Estimates for ideal, clean interfaces

crystal; functional; interface separation energy [J m⁻²]
cubic TiIr3(111) on top of tetragonal NbTe4(111); ML-estimated r²SCAN+rVV10; 2.66
Fm-3m Rb2SnCl6(111) on R3m InSe(0001); ML-estimated r²SCAN+rVV10; 0.23